Surrogate-model predictions

AgCd₂GaS₄(100) on CoF₂(100) by ML-estimated r²SCAN+rVV10 -> W_sep 0.57 J m⁻²
Pt₃Sn(111)/WSi₂(101) (molybdenum disilicide type) by ML-estimated r²SCAN+rVV10 (remark: this method has passed no lab check, and failed one on pairs that react) -> W_sep 3.3 J m⁻²
P6/mmm TiB2(10-12) on Pbcn FeAl3Si2(100) by ML-estimated r²SCAN+rVV10 -> W_sep 3.36 J m⁻²
Fm-3m Au(111) on Pnma ScAlO3(001) by ML-estimated r²SCAN+rVV10 (remark: this method failed a lab check: work of separation) -> W_sep 0.86 J m⁻²
CuZn(110)/Sc₂O₃(110) (bixbyite type) by ML-estimated r²SCAN+rVV10 (remark: this method failed a lab check: a work of adhesion's change between two substrates) -> W_sep 0.94 J m⁻²
CaZn₂P₂(0001) on Cu₂HgSiS₄(110) by ML-estimated r²SCAN+rVV10 -> W_sep 0.47 J m⁻²
Au(001)/Zr-terminated Zr₂SnC(0001) (211 MAX type) by ML-estimated r²SCAN+rVV10 (remark: this method has passed no lab check, and failed one on pairs that react) -> W_sep 4.18 J m⁻²
Ti₃Al(101̄0) on NiB(010) by ML-estimated r²SCAN+rVV10 -> W_sep 4.06 J m⁻²
Pd₂Si(101̄0) on hexagonal CdS(101̄0) by ML-estimated r²SCAN+rVV10 (remark: this method failed a lab check: work of separation) -> W_sep 1.11 J m⁻²
SrNb₄O₆(001) on wurtzite CuI(101̄0) by ML-estimated r²SCAN+rVV10 (remark: this method failed a lab check: work of separation) -> W_sep 0.76 J m⁻²
Mo₂GaC(0001) on PrPt₂(110) by ML-estimated r²SCAN+rVV10 -> W_sep 3.91 J m⁻²
Fm-3m NdSb(100) on Cmcm VB(010) by ML-estimated r²SCAN+rVV10 -> W_sep 2.43 J m⁻²